Learned estimates of DFT results for materials that may not exist (not first-principles results).

ML-r2SCAN+rVV10 gives Pr(NO$_3$)$_3$·6H$_2$O (P$\bar{1}$) a hole mass of 34 m_e.

ML-r2SCAN+rVV10, averaged at 300 K gives HfO$_{15}$Sr$_3$Ta$_4$ (Pc) a mean hole mass of 3.8 mₑ.

ML-r2SCAN+rVV10 predicts that Cl$_3$H$_6$N$_3$ORu (P2$_1$/c) has a hole mass of 10.1 m_e.

ML-r2SCAN predicts that Ac$_4$CuO$_7$ (C2/m) has a hole mass of 0.86 m_e.

ML-r2SCAN gives CaO$_6$Sn$_2$Sr (Pmc2$_1$) a hole mass of 3.7 m_e.

ML-r2SCAN+rVV10 predicts that Cl$_5$Cs$_2$FPb$_2$ (Amm2) has a hole mass of 0.33 m_e.

ML-r2SCAN+rVV10 gives CoHf$_3$O$_{16}$TaTi$_3$ (P2$_1$2$_1$2) a hole mass of 7.4 m_e.

ML-r2SCAN+U gives GaF3 (P4/mbm) a hole mass of 4.4 m_e.

ML-r2SCAN gives Cs$_2$F$_6$KLa (P2$_1$/c) a hole mass of 14.9 m_e.

ML-r2SCAN predicts that BiCsKLiO$_3$ (P2$_1$/m) has a hole mass of 5.6 m_e.

ML-r2SCAN+rVV10 gives BrCl$_3$H$_2$La$_2$ (P3m1) a hole mass of 3.5 m_e.

ML-r2SCAN predicts that O$_{10}$P$_2$PbPoU (P$\bar{1}$) has a hole mass of 7.1 m_e.

ML-r2SCAN gives OsSi7O16 (P1) a hole mass of 14.2 m_e.

ML-r2SCAN+rVV10 predicts that FrK$_2$O$_2$Pd (I4/mmm) has a hole mass of 6.9 m_e.

ML-r2SCAN+rVV10 gives F$_2$HISr$_2$ (R$\bar{3}$m) a hole mass of 2.00 m_e.

ML-r2SCAN+U predicts that Bi$_2$O$_8$SbW (Cmmm) has a hole mass of 1.67 m_e.

ML-r2SCAN+rVV10 predicts that FeK$_2$La$_4$PaTe$_{10}$ (P2$_1$) has a hole mass of 13.3 m_e.

an ML model of a calculation of effective masses (r2SCAN on HSE06's structure, without spin-orbit coupling) predicts that MgNiO$_2$ (P1) has a mean hole mass of 3.3 mₑ.

ML-r2SCAN+U+rVV10 gives RbTlCr2Ge2Br12 (P-1) a hole mass of 3.9 m_e.

ML-r2SCAN gives Al$_2$BaF$_{11}$Rh (C2/c) a hole mass of 24.2 m_e.

ML-r2SCAN predicts that C$_6$FeK$_2$N$_6$Sr (P1) has a hole mass of 15.1 m_e.

ML-r2SCAN+U gives Fe$_3$NiO$_6$ (P2$_1$) a hole mass of 3.4 m_e.

ML-r2SCAN predicts that CeO$_6$Rb$_2$Te (Fm$\bar{3}$m) has a hole mass of 2.26 m_e.

ML-r2SCAN+rVV10 gives HfNiS$_3$Sn (Cmcm) a hole mass of 0.58 m_e.